compound	symmetry	system	method	ionization energy [eV]
KAtO3	#6	(20-1) surface plane, from the bulk band edges	ML-DFT (r2SCAN)	4.9